Rough figures, taken from calculations and perturbed at random

bixbyite In2O3, F on O's site next to interstitial F by approximate HSE06 (remark: F_i can rearrange into a lower defect) -> binding energy evaluated at mid-gap 0.88 eV
3C-SiC (space group F-43m), substitutional aluminum on the silicon sublattice next to carbon replacing a silicon atom by approximate HSE06 (remark: Al_Si(0) may not be converged) -> stabilization energy of the pair in Al_Si(0) + C_Si(0) + h⁺ → Al_Si–C_Si(+1) 0.23 eV
alpha-Al2O3, nearest-neighbour pair of one C atom in place of a host O atom and substitutional C on the Al site by approximate HSE06 (remark: the host may rearrange around C_Al–C_O(+4); a level of C_Al–C_O may be missing) -> pair binding energy (C_Al(+1) + C_O(+3) → C_Al–C_O(+4)) 2.99 eV
wurtzite GaN, 1NN complex of Al at a site normally held by Ga with P on the N sublattice by approximate HSE06 -> Fermi-level-dependent binding energy at the conduction band's bottom -0.38 eV
hafnon (HfSiO4), O vacancy beside Si at a Hf site by approximate HSE06 -> binding energy (positive if they attract) (Si_Hf(-2) + v_O(0) → Si_Hf–v_O(-2)) 1.18 eV
Hf0.5Zr0.5O2 in hafnia's polar orthorhombic form, with Hf and Zr in alternate (001) planes, complex of substitutional Ga on the Hf sublattice and substitutional Y on the Hf sublattice by approximate HSE06 (remark: the host may rearrange around Ga_Hf–Y_Hf(+2); the host may rearrange around Ga_Hf(+1); the host may rearrange around Y_Hf(+1)) -> binding energy (positive if they attract) (Ga_Hf(+1) + Y_Hf(+1) → Ga_Hf–Y_Hf(+2)) 0.75 eV
monoclinic HfO2 (space group P21/c), Ti_Hf substitutional defect next to one Sr atom in place of a host Hf atom by approximate HSE06 -> binding energy (positive if they attract) (Fermi level at the conduction band's bottom) -0.82 eV
InGaZnO4 (space group P2/m), O interstitial immediately neighbouring an extra H atom between lattice sites, an ordered alloy by approximate HSE06 -> binding energy (positive if they attract) (H_i(+1) + O_i(+1) → H_i–O_i(+2)) -0.05 eV